In20Bi15As3P2 (space group P4/mmm, No. 123) by ML-r2SCAN+rVV10 → predicted bandgap energy 0.00 eV
crystalline Cr3Al/a-SiO2 stack by ML-r2SCAN (remark: a learned potential made the glass; this method failed a lab check) → WF_eff 4.11 eV
SiTe2 (space group I2_13, No. 199), Te antisite on the Si site (Te_{Si}) by ML-r2SCAN with HSE06 band edges (remark: further charges may be stable) → (+1/0) thermodynamic transition level above the valence band edge 0.50 eV
Be2(BO3)I (space group R-3c, No. 167) by ML-HSE06 → predicted bandgap energy 5.09 eV
CdZnSe2 (space group Pna21), Mn on Cd's site, in the growth that favours it most by ML-r2SCAN+rVV10 with HSE06 band edges (remark: further charges may be stable) → midgap formation energy -0.06 eV
InAs0.875Sb0.125/Zn0.875Mg0.125Te heterojunction on a (001) InP substrate by ML-HSE06 with spin–orbit coupling (remark: this method failed a lab check) → barrier height for electrons going from the first layer to the second layer 1.51 eV
Ge/In0.625Al0.375As0.375Sb0.625 heterojunction on a (001) GaAs substrate by ML-HSE06 with spin–orbit coupling (remark: this method failed a lab check) → barrier height for electrons going from the first layer to the second layer -0.07 eV
ScGa/F-terminated diamond(110) by ML-r2SCAN with HSE06 band edges (remark: this method failed a lab check) → n-type Schottky barrier 0.77 eV
SrCa5P4 (space group C2/m, No. 12) by ML-r2SCAN → shear modulus 20.3 GPa
RbBa2ReO6 (space group Fm-3m) by ML-r2SCAN → bulk elastic modulus 80 GPa
Se38Te27Ge24Sn11 glass by ML-r2SCAN with HSE06's shift (remark: a learned potential made the glass; this method failed a lab check) → predicted Tauc gap 0.75 eV
Li4TiO4 (space group Cmc2_1, No. 36), Ti_O + O_Ti antisite pair, charge: 0 by ML-r2SCAN → energy cost of swapping two nearby atoms 9.58 eV